Approximate values from a learned model for materials that may not exist (not first-principles results):

When ordered Ba1.5Sr0.5ZnWO6 [R3m] is calculated with ML-r2SCAN+rVV10, the shear modulus is 69 GPa.